Calculated results with some random noise added

O3Y2 (Ia-3, no. 206), O-vacancy-assisted migration of O-site N, bixbyite, 1+ charge state / approximate r2SCAN / migration barrier (in all three dimensions) 1.56 eV
GaInO4Zn (P2/m, no. 10), interstitial Ar (Ar_i) diffusion, ordered crystalline, neutral charge state / approximate HSE06 / migration barrier (along [0 1 0]) 0.79 eV
O3SrTi (I4/mcm, no. 140), interstitial Mn (Mn_i) diffusion, tetragonal, 2+ charge state, unpaired electrons: 3 / approximate r2SCAN (remark: If the spin changes on the way, to 5 unpaired electrons, the barrier in r2SCAN in the smaller cell could be as low as 1.53 eV) / migration barrier (in all three dimensions) 1.79 eV
SZn (F-43m, no. 216), Zn-vacancy-assisted migration of Zn-site Ca, zinc-blende, 2- charge state / approximate HSE06 (remark: The r2SCAN search in 216 sites also met a path whose top is at only about 1.3 eV) / migration barrier (in all three dimensions) 1.5 eV
HfO2 (P21/c, no. 14), interstitial Zr (Zr_i) diffusion, monoclinic, 4+ charge state / approximate HSE06 / migration barrier (along [1 0 0]) 2.34 eV
GaSb (F-43m, no. 216), Ga-vacancy-assisted migration of Ga-site Zr, zinc-blende, 2- charge state / approximate r2SCAN / migration barrier (at least along [1 2 -1]) 2.56 eV
BN (P63/mmc), P migration by the vacancy mechanism, hexagonal, on N's site, paired with a vacancy of N, charge +1 / approximate HSE06 / migration barrier (within the (0 0 1) plane) 5.45 eV
InP (F-43m, no. 216), interstitial Be (Be_i) diffusion, zinc-blende, 2+ charge state / approximate r2SCAN / migration barrier (in all three dimensions) 1.27 eV
CSi (F-43m, no. 216), interstitial Na (Na_i) diffusion, 3C, 1+ charge state / approximate r2SCAN / migration barrier (in all three dimensions) 1.41 eV
NZr (Fm-3m, no. 225), Zr-vacancy-assisted migration of Zr-site Nb, rock-salt / approximate r2SCAN / migration barrier (in all three dimensions) 3.88 eV
C (Fd-3m, no. 227), interstitial Au (Au_i) diffusion, diamond-cubic, 1+ charge state / approximate HSE06 / migration barrier (in all three dimensions) 5 eV
AlAs (F-43m), Cl migration by the interstitial mechanism, zinc-blende, charge -1 / approximate r2SCAN (remark: r2SCAN's barrier changed by -0.40 eV from the smaller supercell to the larger, so it may not be converged in the cell's size) / migration barrier (in all three dimensions) 1.35 eV
La2O3 (P-3m1, no. 164), interstitial Pd (Pd_i) diffusion, hexagonal, 2+ charge state / approximate r2SCAN / migration barrier (within the (0 0 1) plane) 1.64 eV
LiO3Ta (R3c, no. 161), interstitial S (S_i) diffusion, rhombohedral, 2+ charge state / approximate HSE06 / migration barrier (in all three dimensions) 0.48 eV
CaF2 (Fm-3m, no. 225), interstitial Si (Si_i) diffusion, fluorite-type, 4+ charge state / approximate r2SCAN (remark: 8 of the search's elastic bands or relaxations gave no result, which could hide a lower path; r2SCAN's barrier changed by -0.53 eV from the smaller supercell to the larger, so it may not be converged in the cell's size; Not every hop of the path was converged in the final supercell; The lowest form's or the saddle's largest moves, in the smaller cell and then in HSE06, add up to over 0.8 Å, so HSE06's value is less sure) / migration barrier (in all three dimensions) 1.94 eV
O3Sc2 (Ia-3, no. 206), O-vacancy-assisted migration of O-site F, bixbyite, 1+ charge state / approximate r2SCAN (remark: At the highest saddle the closed shell isn't the lowest electronic state) / migration barrier (in all three dimensions) 2.15 eV
TiO2 (I41/amd), P migration by the interstitial mechanism, anatase, charge +5 / approximate r2SCAN / migration barrier (in all three dimensions) 2.57 eV
GaN (P63mc, no. 186), Ga-vacancy-assisted migration of Ga-site Be, wurtzite, 4- charge state / approximate r2SCAN (remark: The guest and the vacancy have formal charges of one sign, so they may repel, and be kept together only by the definition) / migration barrier (within the (0 0 1) plane) 2.11 eV
O2Si (P3221, no. 154), interstitial Ar (Ar_i) diffusion, α-quartz, neutral charge state / approximate HSE06 / migration barrier (along [0 0 1]) 0.3 eV
SeZn (F-43m, no. 216), interstitial P (P_i) diffusion, zinc-blende, 1+ charge state / approximate r2SCAN / migration barrier (in all three dimensions) 0.3 eV
W (Im-3m), Co migration by the vacancy mechanism, bcc, on W's site, paired with a vacancy of W / approximate r2SCAN / migration barrier (in all three dimensions) 1.71 eV
CdTe (F-43m), N migration by the interstitial mechanism, zinc-blende, charge 0, unpaired electrons: 1 / approximate r2SCAN (remark: The search reached its limit of time before it had tried every likely hop, so a lower path is likelier than usual) / migration barrier (in all three dimensions) 0.62 eV
TeZn (F-43m, no. 216), interstitial Al (Al_i) diffusion, zinc-blende, 1+ charge state / approximate r2SCAN / migration barrier (in all three dimensions) 0.94 eV
Cu (Fm-3m, no. 225), Cu-vacancy-assisted migration of Cu-site Al, fcc / approximate r2SCAN / migration barrier (in all three dimensions) 0.36 eV
Al2O3 (C2/m, no. 12), interstitial K (K_i) diffusion, θ-phase, 1+ charge state / approximate r2SCAN / migration barrier (along [0 1 0]) 1.24 eV
F3Y (Pnma, no. 62), interstitial Pt (Pt_i) diffusion, orthorhombic, neutral charge state / approximate r2SCAN / migration barrier (along [0 1 0]) 1.36 eV
HfO4Si (I41/amd, no. 141), interstitial Ag (Ag_i) diffusion, zircon-type, 1+ charge state / approximate r2SCAN / migration barrier (along [0 0 1]) 0.31 eV
GaP (F-43m), Zr migration by the interstitial mechanism, zinc-blende, charge 0, unpaired electrons: 2 / approximate r2SCAN / migration barrier (in all three dimensions) 2.22 eV
AlN (P63mc, no. 186), interstitial Ta (Ta_i) diffusion, wurtzite, 2+ charge state, unpaired electrons: 1 / approximate HSE06 / migration barrier (within the (0 0 1) plane) 1.82 eV
AsB (F-43m, no. 216), B-vacancy-assisted migration of B-site Zn, zinc-blende, 4- charge state / approximate r2SCAN (remark: The guest and the vacancy have formal charges of one sign, so they may repel, and be kept together only by the definition; In r2SCAN a form with the empty site further from the guest, or the host further rearranged, lies up to 0.2 eV below the lowest compact form; The r2SCAN search in 216 sites also met a path whose top is at only about 3.1 eV) / migration barrier (in all three dimensions) 3.71 eV
Si (Fd-3m), Sn migration by the vacancy mechanism, diamond-cubic, on Si's site, paired with a vacancy of Si, charge -1, unpaired electrons: 1 / approximate HSE06 / migration barrier (in all three dimensions) 1.32 eV
MgO (Fm-3m, no. 225), interstitial Pt (Pt_i) diffusion, rock-salt, neutral charge state / approximate r2SCAN / migration barrier (in all three dimensions) 0.45 eV